Approximate values from a learned model for materials that may not exist (not calculations):

Calculations on Al on C's site in GaSi3C3N [R3m] with ML-DFT-HSE06 (remark: further charges may be stable) yield a (0/1+) thermodynamic transition level above the valence band edge of 1.45 eV.
Calculations on a native Ge interstitial (Ge<sub>i</sub>) in BaGe<sub>7</sub>N<sub>10</sub> [Pc] with ML-r2SCAN with HSE06 band edges (remark: further charges may be stable) yield a (0/1+) thermodynamic transition level above the valence band edge of 3.01 eV.
Calculations on a Zr-for-Tm substitution (ZrTm) in Tm<sub>2</sub>Si<sub>2</sub>O<sub>7</sub> [C2/m] with ML-DFT-HSE06 (remark: further charges may be stable; 4f levels left out) yield a (0/1+) thermodynamic transition level above the valence band edge of 5.34 eV.
Calculations on a Mn-for-Mg substitution (MnMg) in MgGeO<sub>3</sub> [Cmcm] with ML-r2SCAN with HSE06 band edges (remark: further charges may be stable) yield a (0/1+) thermodynamic transition level above the valence band edge of 2.43 eV.
Calculations on an O vacancy (VO) in CrAlLi<sub>3</sub>O<sub>5</sub> [Pna2<sub>1</sub>] with ML-DFT-HSE06 (remark: further charges may be stable) yield a (0/1+) thermodynamic transition level above the valence band edge of 1.83 eV.
With ML-r2SCAN with HSE06 band edges, we obtain for an Al-for-Be substitution (Al<sub>Be</sub>) in V<sub>2</sub>Be<sub>4</sub>O<sub>9</sub> [P6<sub>3</sub>/m] (remark: further charges may be stable) a (0/1+) thermodynamic transition level above the valence band edge of 3.30 eV.
Calculations on Pm on Ca's site in Ca2PuO4 [Pbam] with ML-r2SCAN with HSE06 band edges (remark: further charges may be stable; 4f levels left out) yield a (0/1+) thermodynamic transition level above the valence band edge of 2.84 eV.
With ML-DFT-HSE06, we obtain for a Pb-for-Bi substitution (PbBi) in Bi<sub>2</sub>Mg<sub>2</sub>Ca [P-3m1] (remark: further charges may be stable) a (0/1+) thermodynamic transition level above the valence band edge of 0.01 eV.
With ML-DFT-HSE06, we obtain for a native Th interstitial (Th<sub>i</sub>) in ThCa<sub>2</sub>O<sub>4</sub> [Pbam] (remark: further charges may be stable) a (0/1+) thermodynamic transition level above the valence band edge of 4.93 eV.
Calculations on a Cu-for-Be substitution (CuBe) in clinobarylite (Be<sub>2</sub>BaSi<sub>2</sub>O<sub>7</sub>) with ML-DFT-HSE06 (remark: further charges may be stable) yield a (0/1+) thermodynamic transition level above the valence band edge of 0.91 eV.
With ML-DFT-HSE06, we obtain for a Sc-for-Li substitution (ScLi) in Ta<sub>2</sub>Li<sub>8</sub>O<sub>9</sub> [P-1] (remark: further charges may be stable) a (0/1+) thermodynamic transition level above the valence band edge of 5.08 eV.
With ML-DFT-HSE06, we obtain for a P-for-Si substitution (PSi) in CdCu<sub>2</sub>SiSe<sub>4</sub> [Pmn2<sub>1</sub>] (remark: further charges may be stable) a (0/1+) thermodynamic transition level above the valence band edge of 1.14 eV.
With ML-DD-RSH-CAM, we obtain for K on Ba's site in BaZn2Si2O7 [Cmcm] (remark: further charges may be stable) a (0/1+) thermodynamic transition level above the valence band edge of 0.66 eV.
With ML-r2SCAN with HSE06 band edges, we obtain for In on Zn's site in AgZn2InS4 [I-42m] (remark: further charges may be stable) a (0/1+) thermodynamic transition level above the valence band edge of 2.16 eV.
Calculations on an O vacancy (VO) in SiNi<sub>2</sub>Bi<sub>2</sub>WO<sub>11</sub> [P1] with ML-r2SCAN with HSE06 band edges (remark: further charges may be stable) yield a (0/1+) thermodynamic transition level above the valence band edge of 1.38 eV.
Calculations on an O vacancy (VO) in Y<sub>3</sub>TlO<sub>6</sub> [C2] with ML-r2SCAN with HSE06 band edges (remark: further charges may be stable) yield a (0/1+) thermodynamic transition level above the valence band edge of 2.22 eV.